In place of calculations or measurements, all entries below give a machine-learned model's estimate of what the named method would yield. Some random noise has been added.

Density functional theory with estimated HSE06 puts the association energy (positive means attraction) for neutral defects for the complex formed by Zr on a lattice site and In on a lattice site in cubic diamond (C) at 0.4 eV.
For the Cr_i-V_Hf associate in monoclinic HfO2 (P2_1/c), the binding energy Eb (neutral defects, isolated defects minus complex) at the estimated HSE06 level of theory is 10.3 eV.
Checked the estimated HSE06 association energy (energy released on pairing) for neutral pair from neutral constituents for the complex formed by Be at the La position and C at the O position in hexagonal lanthanum(III) oxide (P-3m1, no. 164) and got 1.25 eV.
For reference, the estimated HSE06 binding energy (positive if they attract) (between neutral defects) for the silver–vacancy complex (Ag_Zn–v_Se) in cubic zinc selenide is 3.09 eV.
The estimated HSE06 value of the binding energy (positive if they attract) (between neutral defects) for a vacancy of Si next to Ga on Hf's site in HfSiO4 (I41/amd) is about 1.5 eV.
The estimated HSE06 functional places the E_bind for neutral defects (energy cost of separating the pair) for the Au–vacancy complex (Au_Zn–Vac_Zn) in zincblende TeZn at about 0.18 eV.
For interstitial Sc next to interstitial vanadium in cubic Y2O3 (Ia-3), the binding energy (positive if they attract) (between neutral defects) at the estimated HSE06 level of theory is 0.2 eV.
Our estimated HSE06 estimate of the binding energy (positive if they attract) (between neutral defects) for aluminum on the tungsten site adjacent to a tungsten vacancy defect (AlW–VW) in 2H-WSe2 is about 0.6 eV.
The estimated HSE06 functional places the pairing energy (isolated defects minus complex) for neutral pair from neutral constituents for the (In(Sr)–V(Sr)) defect complex in antiferrodistortive strontium titanate at about 2.80 eV.
The table lists the estimated HSE06 binding energy (positive if they attract) (between neutral defects) for the complex formed by a Mg-on-Ti substitution and vanadium at an interstitial site in rutile TiO2 as about 5.0 eV.
Based on estimated HSE06, the E<sub>b</sub> for neutral defects (positive = bound) for Ca on Al's site next to interstitial Nb in zinc-blende AlAs (F-43m) is estimated at 2.3 eV.
For reference, the estimated HSE06 pairing energy (neutral pair from neutral constituents, > 0 is attractive) for the Ga-Pd pair (Ga(In)–Pd(i)) in ZB InP is 0.7 eV.
Estimated HSE06 association energy (energy released on pairing, with all species neutral) for phosphorus occupying one S site and a single silver adatom in adjacent positions in the 1L-MoS2 lattice: 2.4 eV.
